Machine-learned estimates follow: all values approximate what the named method would give, and none is a calculation or measurement. Some random noise has been added.

Within the surrogate r²SCAN approximation, the segregation energy (final minus initial energy as the dopant leaves the semiconductor interior for the best interface site) for a single antimony atom replacing Ge at the interface between Yb3Ge5 and Ge (111) (remark: an idealized interface) takes the value about -0.7 eV.
Next is a film of CuZn (110) on K2NiF4-structured Sr2TiO4 (001) with 5.5e14 oxygen atoms per square centimetre at the interface (remark: not checked against measurements), where surrogate r²SCAN puts the relaxed separation work (lower of the values for leaving the impurity on the film or on the substrate) at about 0.59 J m-2.
For the Nb (110)-on-orthorhombic perovskite-structured LaScO3 (010) interface carrying zirconium at an areal density of 10.7 nm^-2 (remark: this method failed a lab check: a work of adhesion's change between two substrates), we find the surrogate r²SCAN+rVV10 impurity-modified work of separation to be 2.48 J m-2.
Note on an overlayer of In (101) on rock salt-structured HfN (001) with 1.1e15 atoms/cm² of chlorine at the buried interface (remark: this method has passed no lab check, and failed one on pairs that react): relaxed work of separation with surrogate r²SCAN+rVV10 is about 1.0 J m-2.
Evaluating the interfacial segregation energy for Zr2Si on Si (111) with a single tantalum interstitial at the interface (remark: an idealized interface) with surrogate r²SCAN gives about -2.2 eV.
